{"formula": "melt-quenched amorphous (HfO2)0.667(TiO2)0.24(Sc2O3)0.093", "xc": "ML-DFT (r2SCAN)", "remark": "a learned potential made the glass", "DC dielectric constant": 21.2}
{"formula": "Ag2CdGeS4", "sg": "I-4", "xc": "ML-r2SCAN+rVV10", "predicted band gap [eV]": 1.17}